ML-r2SCAN+rVV10 with HSE06 band edges predicts that Pt3Sn(111) deposited on sodium chloride (110) (rock salt type) has an electron barrier of 3.39 eV. ML-r2SCAN+rVV10 with HSE06 band edges predicts that Rh(111) on SrF2(110) (fluorite structure) has an electron barrier of 4.37 eV. ML-r2SCAN+rVV10 with HSE06 band edges gives lead(111) deposited on scandium disilicate (111) (thortveitite type) an electron barrier of 2.04 eV. ML-r2SCAN+rVV10 with HSE06 band edges predicts that Rh(111) on SrSnO3(001) (orthorhombic perovskite structure) has an electron barrier of 0.62 eV. ML-r2SCAN+rVV10 with HSE06 band edges predicts that titanium nitride (001) deposited on zirconia(111) (baddeleyite structure) has an electron barrier of 0.75 eV. ML-r2SCAN+rVV10 with HSE06 band edges predicts that Pt3Sn(111) on Ca-ended CaSnO3(010) (orthorhombic perovskite structure) has an electron barrier of 1.09 eV. ML-r2SCAN+rVV10 with HSE06 band edges predicts that calcium(001) deposited on aluminum fluoride (11−20) (rhombohedral trifluoride type) has an electron barrier of 2.07 eV. ML-r2SCAN+rVV10 with HSE06 band edges predicts that CuPd(110) deposited on silica(110) (rutile structure) has an electron barrier of 3.72 eV.